Approximate values from a learned model for possibly hypothetical materials (not calculations).

We ran ML-HSE06 on tetragonal Cs2CdO2 (I4/mmm) and found that its estimated bandgap energy is 3.14 eV.
When tetragonal BaB2C2 (I4/mcm) is calculated with ML-r²SCAN (remark: without LO-TO splitting), the top zone-centre optical mode is 1220 cm⁻¹.
We ran ML-r²SCAN with HSE06 band edges on the molybdenum monoboride/AlGaSb2(001) interface (remark: this method failed a lab check) and found that its electron barrier height is 0.50 eV.
When the (310) cubic ScTaTiRe2Ag surface (F-43m) is calculated with ML-r²SCAN, the surface energy γ is 2.26 J/m^2.
When β-In0.25Ga1.75O3/β-Al1.25Ga0.75O3 on β-In0.25Ga1.75O3(−201) is calculated with an ML model of a dielectric-dependent hybrid with spin–orbit coupling (remark: this method failed a lab check), the valence-band edge of the first layer above that of the second layer is 0.31 eV.
We ran ML-r²SCAN on the (131) orthorhombic Ca2HfS4 surface (Cmmm) and found that its ionization energy is 5.57 eV.
We ran ML-r²SCAN on the (100) surface of Sc3Co2Ge3 (Cmcm) and found that its surface energy γ is 1.80 J/m^2.
When monoclinic K2Sr4Ti5Cl2O14 (Pc) is calculated with ML-HSE06, the estimated bandgap energy is 3.51 eV.
When the (110) surface of Li4Cu3Se (Cmcm) is calculated with ML-r²SCAN, the surface energy γ is 0.59 J/m^2.
When monoclinic Ag2ZrS3 (C2/m) is calculated with ML-SCAN, the formation energy per atom is -0.92 eV per atom.
When amorphous Hf0.6In0.4O1.6Br0.4 on GaN is calculated with ML-r²SCAN with hybrid band edges (remark: a learned potential made the glass; this method failed a lab check), the conduction band offset (insulator minus the semiconductor) is 0.20 eV.
We ran ML-r²SCAN on the (110) tetragonal Na2InGaSn4 surface (I-42d) and found that its surface energy γ is 0.53 J/m^2.
We ran ML-r²SCAN on Ti5Ge3 on 4H-SiC(000-1) and found that its interfacial energy is 1.95 J/m^2.
When the (112) orthorhombic Ba6Ca3Y6Hf5Se28 surface (Pmm2) is calculated with ML-r²SCAN, the surface energy γ is 0.60 J/m^2.
We ran ML-r²SCAN+rVV10 on yttrium(0001) on top of Al-terminated Ti2AlC(0001) (211 MAX structure) (remark: this method failed a lab check) and found that its reversible work per unit area to separate the interface into two free surfaces is 2.63 J/m^2.
When monoclinic MgZn5Si6N12 (Pc) is calculated with ML-HSEsol, the estimated bandgap energy is 4.86 eV.
When orthorhombic FrFe2Cl7 (Pnma) is calculated with ML-r²SCAN+U+rVV10, the formation energy per atom is -1.30 eV per atom.
We ran ML-r²SCAN on monoclinic BaSrCa2Hf4Si4O20 (P21) and found that its isotope-pure κph at T = 300 K, averaged over directions (BTE, r2SCAN) is 1.55 W/mK.
We ran ML-r²SCAN+rVV10 on the (10-1) monoclinic ScCuRuSe4 surface (P21) and found that its surface energy γ is 0.61 J/m^2.
When amorphous Ge21.4Y14.3O64.3 is calculated with ML-r²SCAN (remark: a learned potential made the glass), the formation energy E_f is -2.72 eV per atom.
We ran ML-r²SCAN with HSE06 band edges on Mn_Sc in hexagonal CuScO2 (P63/mmc) (remark: further charges may be stable) and found that its (-1/0) charge transition level above the VBM is 1.73 eV.
When monoclinic PrY3H4S4O20 (Cm) is calculated with ML-r²SCAN, the effective mass of electrons is 6.4 m_e.
We ran ML-BEEF-vdW, on RPBE's structures on the (001) tetragonal SrTi8SnFe26AlO5 surface (I4mm) and found that its OOH adsorption energy (BEEF-vdW) is 2.60 eV.
We ran ML-r²SCAN+rVV10 with HSE06 band edges on Ca3SnO(100) [Pm-3m] covered by pentatantalum trisilicide (110) [I4/mcm] (remark: this method failed a lab check) and found that its electron barrier height is 0.65 eV.
When Ia-3 Mg3P2(110) on F-43m ZnS(110) is calculated with ML-r²SCAN+rVV10 with HSE06 band edges, the valence-band edge of the film above that of the substrate is 0.50 eV.
When the Ti3C2Cl2–1L tin monoxide interface is calculated with ML-r²SCAN+rVV10, the unrelaxed work of adhesion is 0.19 J/m^2.
We ran ML-r²SCAN+rVV10 on the AlSnTe bilayer (remark: this method failed a lab check) and found that its energy per unit area required to separate the layers is 0.234 J/m^2.
When amorphous Si14.8Ta11.9Sc5.5O67.7 is calculated with ML-r²SCAN (remark: a learned potential made the glass), the formation energy E_f is -3.04 eV per atom.
We ran ML-r²SCAN+U and HSE06 on monoclinic K3Ti3V3FeO12 (C2/m) and found that its εs is 15.8.
We ran ML-r²SCAN+rVV10 with HSE06 band edges on silicon(100) [Fd-3m] on potassium selenide (111) [Fm-3m] and found that its valence-band edge of the film above that of the substrate is 1.60 eV.
We ran ML-r²SCAN+rVV10 with HSE06 band edges on aluminum(001) on top of lanthanum scandate (100) (orthorhombic perovskite structure) and found that its electron barrier height is 1.67 eV.
When monoclinic TaAsO4·H2O (C2/c) is calculated with ML-HSE06, the clamped-ion dielectric permittivity ε(∞) is 3.31.